Estimated by a model fitted to DFT

Task: estimate the ML-estimated HSE06 result for a single P atom replacing Hf and one Al atom in place of a host Hf atom on neighbouring sites in monoclinic HfO2 (remark: shallow levels aren't counted).
Answer: transition level above valence band (+2/+1) 0.45 eV